A fitted model's guesses for possibly hypothetical materials.

At the ML-r2SCAN+U level, trigonal Cr3B7O13At (space group P-3m1) (300 K) shows a heat capacity weighted anharmonic linewidth percent of frequency of 1.15.

According to ML-DFT-r2SCAN, triclinic Ga<sub>4</sub>O<sub>15</sub>Sb<sub>2</sub>Si<sub>3</sub> (space group P-1) (for T = 300 K) has a heat capacity weighted anharmonic linewidth percent of frequency of 2.18.

According to ML-r2SCAN+rVV10, orthorhombic BaLa<sub>2</sub>Se<sub>5</sub>Zn (space group Pnma) (for T = 300 K) has a heat capacity weighted anharmonic linewidth percent of frequency of 2.60.

According to ML-r2SCAN+rVV10, triclinic GdPS<sub>4</sub> (gadolinium orthothiophosphate) (space group P-1) (for T = 300 K) has a heat capacity weighted anharmonic linewidth percent of frequency of 2.04.

According to ML-DFT-r2SCAN, trigonal Ca<sub>10</sub>Co<sub>6</sub>O<sub>26</sub> (space group P-3) (for T = 300 K) has a heat capacity weighted anharmonic linewidth percent of frequency of 3.51.

According to ML-DFT-r2SCAN, monoclinic Rb2KInF6 (space group P21/c) (300 K) has a heat capacity weighted anharmonic linewidth percent of frequency of 7.90.

At the ML-DFT-r2SCAN level, orthorhombic F<sub>4</sub>La (space group Fdd2) (for T = 300 K) shows a heat capacity weighted anharmonic linewidth percent of frequency of 6.62.

At the ML-r2SCAN+rVV10 level, tetragonal ordered InSb<sub>0.5</sub>P<sub>0.5</sub> (space group I-42d) (for T = 300 K) shows a heat capacity weighted anharmonic linewidth percent of frequency of 0.79.